Machine-learning estimates, not calculations

ML-r2SCAN+rVV10 predicts that P63mc GaN(11-20) on Fm-3m LuN(100) has an ideal work of separation of 1.14 J/m2.
ML-r2SCAN+rVV10 gives the beryllium oxide (10-10)/Sr2Sn (001) interface an ideal work of separation of 0.89 J/m2.
ML-r2SCAN+rVV10 predicts that the zirconium dihydride (101)/erbium (10-10) interface has an ideal work of separation of 2.31 J/m2.
ML-r2SCAN+rVV10 predicts that the silver (111)/potassium tetrafluoroaluminate (102) interface (remark: this method failed a lab check: work of separation) has an ideal work of separation of 0.25 J/m2.
ML-r2SCAN+rVV10 predicts that the VFeSb (100)/PZT 50/50 (110) [perovskite (100)] interface has an ideal work of separation of 1.59 J/m2.
ML-r2SCAN+rVV10 predicts that the vanadium aluminum carbide (0001)/K3OI (110) interface (remark: this method failed a lab check: work of separation) has an ideal work of separation of 0.51 J/m2.
ML-r2SCAN+rVV10 gives the tantalum diboride (0001)/rhombohedral lanthanum aluminate (0001) interface (remark: this method failed a lab check: work of separation) an ideal work of separation of 1.25 J/m2.
ML-r2SCAN+rVV10 predicts that the Ta2AlC (0001)/iridium oxide (100) interface has an ideal work of separation of 5.51 J/m2.
ML-r2SCAN+rVV10 predicts that the cobalt digermanide (111)/cubic cadmium sulfide (110) interface (remark: this method failed a lab check: work of separation) has an ideal work of separation of 1.07 J/m2.
ML-r2SCAN+rVV10 predicts that platinum (111) deposited on rock salt-structured hafnium nitride (001) (remark: this method has passed no lab check, and failed one on pairs that react) has an ideal work of separation of 4.55 J/m2.
ML-r2SCAN+rVV10 gives the strontium (10-11)/V3Sn (110) interface an ideal work of separation of 2.08 J/m2.
ML-r2SCAN+rVV10 gives the iron platinum (100)/Nb4N5 (001) interface an ideal work of separation of 2.82 J/m2.
ML-r2SCAN+rVV10 gives the Si3Ge (112) [diamond structure (110)]/ilmenite-type calcium stannate (10-14) interface an ideal work of separation of 2.16 J/m2.
ML-r2SCAN+rVV10 gives the Ru2Si (100)/rhenium (0001) interface an ideal work of separation of 5.07 J/m2.
ML-r2SCAN+rVV10 gives the scandium monosulfide (100)/GeAsSe (001) interface (remark: this method failed a lab check: work of separation) an ideal work of separation of 0.79 J/m2.
ML-r2SCAN+rVV10 predicts that the copper dialuminide (110)/arsenic telluride (001) interface (remark: this method failed a lab check: work of separation) has an ideal work of separation of 0.92 J/m2.
ML-r2SCAN+rVV10 gives nickel monoaluminide (110) deposited on zircon-structured scandium phosphate (100) (remark: this method failed a lab check: a work of adhesion's change between two substrates) an ideal work of separation of 0.54 J/m2.
ML-r2SCAN+rVV10 predicts that Cu3Au (111) deposited on fluorite-structured cobalt disilicide (110) (remark: this method has passed no lab check, and failed one on pairs that react) has an ideal work of separation of 2.94 J/m2.
ML-r2SCAN+rVV10 predicts that the TbZn (110)/Co2FeSi (110) interface has an ideal work of separation of 3.07 J/m2.
ML-r2SCAN+rVV10 gives I4/mcm Zr2Si(001) on P4/nmm LaSF(001) (remark: this method failed a lab check: work of separation) an ideal work of separation of 2.24 J/m2.
ML-r2SCAN+rVV10 gives the NbIr (101)/cubic cadmium selenide (110) interface (remark: this method failed a lab check: work of separation) an ideal work of separation of 1.74 J/m2.
ML-r2SCAN+rVV10 gives the triiron silicide (110)/tetrapalladium sulfide (100) interface an ideal work of separation of 3.89 J/m2.
ML-r2SCAN+rVV10 predicts that the niobium disilicide (10-11)/hafnium ditelluride (0001) interface has an ideal work of separation of 0.73 J/m2.
ML-r2SCAN+rVV10 predicts that the cobalt monogermanide (100)/tungsten disilicide (001) interface has an ideal work of separation of 3.12 J/m2.
ML-r2SCAN+rVV10 predicts that Im-3m V(111) on Fm-3m NiSi2(110) has an ideal work of separation of 4.13 J/m2.
ML-r2SCAN+rVV10 gives the platinum ditelluride (0001)/BaNb7O9 (001) interface an ideal work of separation of 0.77 J/m2.
ML-r2SCAN+rVV10 predicts that the LaPd3 (100)/titanium monoxide (201) interface has an ideal work of separation of 2.83 J/m2.
ML-r2SCAN+rVV10 predicts that the Ti5Se4 (100)/rhodium monotelluride (10-10) interface has an ideal work of separation of 0.6 J/m2.
ML-r2SCAN+rVV10 gives the Zr5Si3 (0001)/ruthenium diboride (100) interface an ideal work of separation of 3.76 J/m2.
ML-r2SCAN+rVV10 predicts that Zr(0001) on SrMoO4(112) (scheelite structure) (remark: this method failed a lab check: a work of adhesion's change between two substrates) has an ideal work of separation of 2.46 J/m2.
ML-r2SCAN+rVV10 gives Cu(001) on C(110) (diamond structure) (remark: this method failed its lab check) an ideal work of separation of 3.29 J/m2.
ML-r2SCAN+rVV10 predicts that the AlInP2 (100) [zincblende (110)]/barium magnesium tungstate (100) interface has an ideal work of separation of 1.1 J/m2.